Surrogate-model predictions

ML-predicted r²SCAN+rVV10 predicts that a film of Mo(110) on SrMoO4(112) (scheelite type) (remark: this method failed a lab check: a work of adhesion's change between two substrates) has a work of separation (WoS) of 1.32 J/m2. ML-predicted r²SCAN+rVV10 gives P63/m Ti3Se4(11-20) on F-43m NiMnSb(111) a work of interfacial separation of 1.38 J/m2. ML-predicted r²SCAN+rVV10 predicts that P63/mmc Co(0001) on I4/mmm Pr2O2Te(103) (remark: this method failed a lab check: work of separation) has a work of interfacial separation of 1.71 J/m2. ML-predicted r²SCAN+rVV10 gives Pnma TiSi(001) on Fm-3m Co(111) a work of interfacial separation of 3.69 J/m2.